MgHgTiS4 [P4122] | ML-r2SCAN+rVV10 | predicted band gap: 0.76 eV
LuSe (lutetium monoselenide) [P-6m2] | ML-DFT (r2SCAN) | predicted band gap: 0.00 eV
LiCa2SiN3 [P2_1/c] | ML-DFT (r2SCAN) | predicted band gap: 3.17 eV
Ca2Ni3Si2 [C2/m] | ML-DFT (r2SCAN) | predicted band gap: 0.00 eV
Y3Co4Al12 [P6_3/mmc] | ML-DFT (r2SCAN) | predicted band gap: 0.00 eV
ordered GeTe0.5Se0.5 [Pm] | ML-r2SCAN+rVV10 | predicted band gap: 0.04 eV
NaLaTiNbO6 [F-43m] | ML-DFT (r2SCAN) | predicted band gap: 0.00 eV
Zr4TaZn3 [P4/mmm] | ML-DFT (r2SCAN) | predicted band gap: 0.00 eV